Values estimated by a neural network for materials that may not exist.

ML-r2SCAN+rVV10 run on amorphous Al76La18Ni6 oxynitride with 18% N (remark: a learned potential made the glass) finished: material density = 4.02 g/cm3
ML-r2SCAN meta-GGA run on Fe₇₂Zr₁₀Si₁₈ glass (at.%) (remark: a learned potential made the glass) finished: material density = 6.97 g/cm3
ML-r2SCAN+rVV10 run on (Bi₂O₃)₀.₂₈₈(PbO)₀.₃₉₇(WO₃)₀.₂₃₃(Nb₂O₅)₀.₀₈₂ glass (remark: a learned potential made the glass) finished: material density = 7.64 g/cm3
ML-r2SCAN+rVV10 run on Si₀.₉₄Ti₀.₀₆O₁.₃₃₃N₀.₄₄₄ glass (remark: a learned potential made the glass) finished: material density = 2.56 g/cm3
ML-r2SCAN+rVV10 run on (Ta₂O₅)₀.₇₀₉(SrO)₀.₂₉₁ glass (remark: a learned potential made the glass) finished: material density = 7.21 g/cm3
ML-r2SCAN+rVV10 run on (HfO₂)₀.₇₀₂(SrO)₀.₂₀₉(Al₂O₃)₀.₀₄₇(ZrO₂)₀.₀₄₂ glass (remark: a learned potential made the glass) finished: material density = 7.73 g/cm3
ML-r2SCAN+rVV10 run on amorphous Ag48Ga13Se39 (remark: a learned potential made the glass) finished: material density = 6.95 g/cm3
ML-r2SCAN+rVV10 run on amorphous Al80Ba10B10 oxynitride with 16% N (remark: a learned potential made the glass) finished: material density = 3.34 g/cm3
ML-r2SCAN+rVV10 run on (SiO₂)₀.₆₆₇(K₂O)₀.₁₈(P₂O₅)₀.₁₀₇(Na₂O)₀.₀₄₇ glass (remark: a learned potential made the glass) finished: material density = 2.30 g/cm3
ML-r2SCAN+rVV10 run on amorphous Al50Si34Ti16 oxide (remark: a learned potential made the glass) finished: material density = 2.90 g/cm3
ML-r2SCAN+rVV10 run on (SiO₂)₀.₅₀₃(SnO₂)₀.₃₀₄(WO₃)₀.₁₄₇(Ta₂O₅)₀.₀₄₇ glass (remark: a learned potential made the glass) finished: material density = 4.40 g/cm3
ML-r2SCAN+rVV10 run on (SiO₂)₀.₅₀₃(Nb₂O₅)₀.₂₂₇(SrO)₀.₂₇ glass (remark: a learned potential made the glass) finished: material density = 3.69 g/cm3